Compound & Space group & Case & Theory & Remark & Result \\
\hline
AgKRbAs & P21/m, monoclinic & - & ML-r2SCAN+rVV10 & - & formation energy from the elements -0.5 eV/atom \\
interface of β-Ga2O3 with β-Ga0.5Al1.5O3 on β-Ga2O3(010) & - & - & an ML model of a dielectric-dependent hybrid+SOC & this method failed a lab check & VBM of the first layer relative to the second layer 0.1 eV \\
Li2TeO4 & R-3c, rhombohedral & Te–Li exchange defect, charge: 0 & ML-r2SCAN & - & energy cost of swapping two nearby atoms 3.9 eV \\
ZnCu2CO4 & I-42d, tetragonal & (001) facet & ML-r2SCAN & - & surface energy σ 0.5 J/m^2 \\
Zr3Au/amorphous ZrO2 interface & - & - & ML-r2SCAN & a learned potential made the glass; this method failed a lab check & effective work function of the metal on the dielectric 3.7 eV \\
Ni3YGe2 & P6/mmm, hexagonal & - & ML-r2SCAN & - & shear modulus μ 66 GPa \\
Ag2Ca3Ba2 & C2/m, monoclinic & (20-1) facet & ML-r2SCAN & - & work function 2.5 eV \\
Sn3Pd4Mg2 & C2/m, monoclinic & - & ML-r2SCAN & - & formation energy from the elements -0.5 eV/atom \\